Estimates from a network trained on simulations for possibly hypothetical materials

Within ML-r2SCAN+rVV10, monoclinic SrNd2Nb2Fe2Se10 [P2_1/m] is found to have a shear modulus G of 25 GPa.
Zr0.94La0.06O0.788N0.788 glass was studied in ML-r²SCAN (remark: a learned potential made the glass), where its static relative permittivity equals 30.
Within an ML model of a dielectric-dependent hybrid+SOC, the junction between β-Al0.75In0.5Ga0.75O3 and β-AlGa0.75In0.25O3 on β-Al0.25Ga1.75O3(001) (remark: this method failed a lab check) is found to have a band offset VBM(β-Al0.75In0.5Ga0.75O3) − VBM(β-AlIn0.25Ga0.75O3) of 0.3 eV.
Within ML-RPBE, the (011) surface plane of monoclinic Cu3NiGe4 [Pm] is found to have a sulfur adsorption energy calculated with the RPBE functional of -0.5 eV.
rhombohedral Sc2Cu2Se [R3m] was studied in ML-HSE, where its predicted Eg equals 0.0 eV.
Within ML-HSE, Ge24Se65Te11 glass (remark: a learned potential made the glass) is found to have a predicted band gap excluding tail states of 2.2 eV.
The (10-11) surface of Ca5NdSmPt [R-3m] was studied in ML-GGA-PBEsol, where its surface energy per unit area equals 0.6 J/m2.
An interstitial H atom in monoclinic ScGa7N8 [Cm] was studied in an ML model of the study of a defect (r2SCAN, against HSE06's band edges) (remark: further charges may be stable), where its ΔHf of the defect at EF = E_VBM + Eg/2 in its most favorable growth limit equals 1.1 eV.